Machine-learning estimates, not calculations

| compound | space group | system | functional | result |
|---|---|---|---|---|
| cubic diamond (C) | - | Sn_C-Zn_C complex | ML-HSE06 | pair binding energy at total charge 0 3.9 eV |
| Si-I | - | interstitial Cl next to interstitial Fe | ML-HSE06 | energy gain upon Cl_i(+1) + Fe_i(0) → Cl_i–Fe_i(+1) 0.61 eV |
| fluorite CaF2 | - | Si at a Ca site paired with substitutional Ti on the Ca sublattice | ML-estimated HSE06 | association energy for Si_Ca(+2) + Ti_Ca(0) → Si_Ca–Ti_Ca(+2) 1.06 eV |
| cubic Sc2O3 | Ia-3 | Cu_Sc substitutional defect adjacent to the Zr_Sc substitutional defect | estimated HSE06 | complex binding energy with E_F at the conduction band's bottom 0.03 eV |
| ZrSiO4 | I41/amd | Cu_Si-V_Zr pair | ML-predicted HSE06 | Fermi-level-dependent binding energy at the valence band's top 1.15 eV |
| gallium arsenide (GaAs) | - | Na interstitial neighboring a vanadium interstitial | ML-predicted HSE06 | binding energy E_b (energy cost of separating the pair) for Na_i^{+} + vanadium_i^{2+} ⇌ (Na_i–vanadium_i)^{3+} -0.44 eV |
| diamond-cubic Ge | - | single Sn atom replacing Ge and one Ti atom in place of a host Ge atom on neighbouring sites | estimated HSE06 | binding energy (positive if they attract) (between neutral defects) 0.03 eV |
| wurtzite AlN | - | P on Al's site next to interstitial O | ML-predicted HSE06 | association energy for P_Al(+2) + O_i(0) → P_Al–O_i(+2) 0.28 eV |
| HfZrO4 | Pc | K_Zr substitution paired with a Sr atom occupying a Hf site, an ordered alloy | ML-estimated HSE06 | association energy for K_Zr(-1) + Sr_Hf(-2) → K_Zr–Sr_Hf(-3) 0.3 eV |
| rhombohedral LaAlO3 | - | complex of Ca in place of one La atom and substitutional Sb on the La sublattice | estimated HSE06 | binding energy (attraction positive) for Ca_La(-1) + Sb_La(-2) → Ca_La–Sb_La(-3) -0.13 eV |
| c-In2O3 | - | Li_i defect and a vacant In site side by side | ML-predicted HSE06 | neutral binding energy 1.89 eV |
| hexagonal La2O3 | - | Mn interstitial adjacent to Si substituting for La | ML-predicted HSE06 | neutral binding energy 1.69 eV |
| monoclinic ZrO2 | - | Al at a site normally held by Zr with a single Si atom replacing Zr as its nearest neighbour | ML-estimated HSE06 | complex binding energy for total charge +1 0.81 eV |
| ZB InP | - | Sn on the In sublattice in the first coordination shell of one As atom in place of a host In atom | ML-predicted HSE06 | pair binding energy for a Fermi level at the conduction band's bottom 0.14 eV |
| anatase TiO2 | - | B substituting for Ti paired with N substituting for O | ML-predicted HSE06 | binding energy (positive if they attract) (between neutral defects) 2.22 eV |
| crystalline InGaZnO4, with Ga and Zn ordered in rows | - | nearest-neighbor pair of an In vacancy and substitutional Te on the O sublattice | surrogate HSE06 | charge-conserving binding energy for Te_O(+3) + v_In(0) → Te_O–v_In(+3) 5.99 eV |
| β-Si3N4 | - | 1NN complex of B occupying one Si site with a single C atom replacing N | ML-estimated HSE06 | stabilization energy of the pair in B_Si(-1) + C_N(+1) → B_Si–C_N(0) 1.58 eV |
| bulk 2H-WSe2 | - | Si atom occupying a W site next to a Co_i interstitial | surrogate HSE06 | defect-pair binding energy for Si_W(-2) + Co_i(+1) → Si_W–Co_i(-1) 1.15 eV |
| HfO2 | Pca21 | tantalum at a hafnium site next to titanium replacing a hafnium atom | ML-predicted HSE06 | binding energy of the pair in charge state +1 0.15 eV |
| rock-salt MgO | - | Cd_Mg-N_O pair | surrogate HSE06 | binding energy of the pair in charge state -1 0.33 eV |
| 2H-MoS2 | P63/mmc | 1NN complex of Zn on the Mo sublattice with a single Co interstitial | surrogate HSE06 | energy released by the reaction Zn_Mo(-2) + Co_i(+1) → Zn_Mo–Co_i(-1) 1.23 eV |
| α-Al2O3 | R-3c | Li occupying one Al site directly beside substitutional Ca on the Al site | estimated HSE06 | charge-conserving binding energy for Ca_Al(-1) + Li_Al(-1) → Ca_Al–Li_Al(-2) 0.25 eV |
| wurtzite GaN | - | Ag_Ga-Sc_Ga complex | ML-predicted HSE06 | binding energy (positive if they attract) (between neutral defects) 0.08 eV |
| tetragonal SrTiO3 | - | Ta_Sr substitutional defect with one Sn atom in place of a host Sr atom as its nearest neighbour | surrogate HSE06 | energy lowering upon pairing, Sn_Sr(0) + Ta_Sr(+2) → Sn_Sr–Ta_Sr(+2) 0.16 eV |